Values estimated by a neural network for materials that may not exist.

[ML-hybrid DFT (HSE06)] TaGdO₄ in I4₁/amd, (101) surface, from the bulk band edges: ionization energy = 6.4 eV